Properties predicted by machine learning for materials that may not exist (not calculations).

Calculations on Ge₁₂Te₇₃Se₁₅ glass with ML-r2SCAN+rVV10 (remark: a learned potential made the glass) yield a dens. of 5.4 g/cm^3.
Calculations on migration of the oxygen vacancy in Lu₂Pb₂O₇ (lutetium lead oxide) in Fd-3m (ion charge: -2, path: the easiest) with ML-HSE06 on a learned potential's paths yield a diffusion barrier of 0.6 eV.
With ML-HSE, we obtain for Si₁₄H₂₈Cu₄O₂₀ in P-1 an estimated bandgap of 4.4 eV.
Calculations on 46Sc₂O₃–54TeO₂ glass (mol%) with ML-r2SCAN with HSE06's shift (remark: a learned potential made the glass; this method failed a lab check) yield an estimated optical band gap E_g from the Tauc plot of 4.0 eV.
With ML-r²SCAN, we obtain for Ba2AuIn5 in Cmcm an estimated bandgap of 0.0 eV.
With ML-r²SCAN, we obtain for the (01-12) face of TlBiMg₂O₆ (thallium bismuth magnesium oxide) in R3 (from the bulk band edges) an ionisation energy of 6.7 eV.
Calculations on Li3Mn3Ti2O10 in P-1 with ML-HSE06, on the structure from r2SCAN+U yield an electronic part of the relative permittivity (ε_el) of 4.6.
With ML-r2SCAN+D3, we obtain for amorphous Si16Sb84 (remark: a learned potential made the glass) an estimated E_g (without band tails) of 1.1 eV.